Surrogate-model predictions

Q: What does estimated r²SCAN+rVV10 give for ThGe(100) with a Ti3AlC(111) overlayer?
A: The ideal work of separation is 2.76 J/m².